Estimated by a model fitted to DFT

ML-hybrid DFT (HSE06) predicts that interstitial H next to interstitial Li in diamond cubic Si (Fd-3m) has an E_b (energy released on pairing) for neutral defects of 1.59 eV.
estimated hybrid DFT (HSE06) predicts that P substituting for O neighboring Sc substituting for Hf (PO–ScHf) in m-HfO2 has an E_b (energy released on pairing) for (P(O)–Sc(Hf))^{2-} formed from P(O)^{1-} + Sc(Hf)^{1-} of -0.16 eV.
surrogate hybrid DFT (HSE06) gives Sn substituting for Ga neighboring K at an interstitial site (Sn(Ga)–K(i)) in wurtzite GaN an E_b (energy released on pairing) for (Sn(Ga)–K(i))^{0} formed from Sn(Ga)^{1+} + K(i)^{1+} + 2 e⁻ of -0.23 eV.